Calculated results with some random noise added

The N_O–H_i center in monoclinic hafnia was studied in approximate HSE06, where its association energy for (N_O-H_i) (q = +2) from N_O (q = +1) + H_i (q = +1) (positive = bound) equals 0.74 eV.
Be on Al's site next to Zr on Al's site in wurtzite AlN (P63mc) was studied in approximate HSE06, where its association energy for (Be_Al-Zr_Al) (q = 0) from Be_Al (q = -1) + Zr_Al (q = +1) (positive = bound) equals 1.06 eV.